## amorphous Al40La38Cr22 oxynitride with 20% N
ML-r2SCAN with HSE06's shift results
remark: a learned potential made the glass; this method failed a lab check
predicted band gap energy by the Tauc method: 3.76 eV

## triclinic C₁₂H₁₇PO₂S₄ in P1̄, #2
ML-r2SCAN+rVV10 results
effective mass of holes: 8.8 mₑ

## AlGaN₂(101̄0) with a TiZn₃ overlayer
ML-r2SCAN with HSE06 band edges results
remark: this method failed a lab check
n-SBH: 1.38 eV

## tetragonal dihafnium sulfide (Hf₂S) in P4₂/mnm, #136
ML-r2SCAN results
enthalpy of formation: -1.04 eV atom⁻¹

## orthorhombic LiSrSb in Ama2, #40, (111) surface
ML-r2SCAN+rVV10 results
surface energy σ: 0.76 J/m^2

## orthorhombic SiCrZrS₄ in Imma, #74, (011) surface
ML-r2SCAN results
surface energy σ: 0.45 J/m^2

## triclinic V₂GeO₆ in P1, #1
ML-r2SCAN+U results
predicted bandgap: 0.83 eV

## amorphous Al69Sr31 oxynitride with 28% N
ML-r2SCAN results
remark: a learned potential made the glass
static dielectric constant: 10.8

## Nb(100)/Pb₂OClF(010) Schottky contact
ML-r2SCAN+rVV10 with HSE06 band edges results
remark: this method failed a lab check
n-SBH: 0.54 eV

## Ni₃B(011)/CaZn₂As₂(0001) Schottky contact
ML-r2SCAN+rVV10 with HSE06 band edges results
remark: this method failed a lab check
n-SBH: 0.82 eV

## LaSc5Tl3Zn2Ir in Cmcm
ML-r2SCAN results
B0: 77 GPa

## BaRh2In9 in P6/mmm
ML-r2SCAN results
free-carrier plasma frequency: 3.14 eV